Ca3In2O6 in Pmc21 | ML-DFT (r2SCAN) | electron Frohlich coupling: 1.83